Calculated results with some random noise added

Formula	Symmetry	System	Theory	Remark	Result
baddeleyite (ZrO2)	-	La on the Zr sublattice with a single Ge atom replacing Zr as its nearest neighbour	approximate HSE06	the host may rearrange around Ge_Zr–La_Zr(+1)	charge-conserving binding energy for Ge_Zr(+1) + La_Zr(0) → Ge_Zr–La_Zr(+1) 0.78 eV
monoclinic HfO2	P21/c	Sr on Hf's site next to Ta on Hf's site	approximate HSE06	-	binding energy of the pair in charge state -3 -0.55 eV
wurtzite GaN	-	Cd occupying one Ga site adjacent to Al occupying one Ga site	approximate HSE06	-	charge transition level (0/-1) below the conduction band minimum 2.98 eV
Al2O3	C2/m	-3 state of vacancy-assisted Fe on Al sites (with V_Al), θ-phase, unpaired electrons: 5	approximate HSE06	-	migration barrier (along [0 1 0]) 2.37 eV
diamond cubic Si	Fd-3m	Al_Si-Ni_i complex	approximate HSE06	-	neutral binding energy 0.56 eV